ML-hybrid DFT (HSE06) gives CsSn (space group P-43n) a clamped-ion dielectric permittivity ε(∞) of 7.1. ML-r²SCANh predicts that La8(O3)O4F11 (space group C2/m) has a clamped-ion dielectric permittivity ε(∞) of 3.2. ML-DFT (r2SCAN) gives Sr2HgSe3 (space group Cc) an ε_elec from r2SCAN of 6.1. ML-hybrid DFT (HSE06) predicts that gadolinium metaborate (space group P-1) has a clamped-ion dielectric permittivity ε(∞) of 2.8.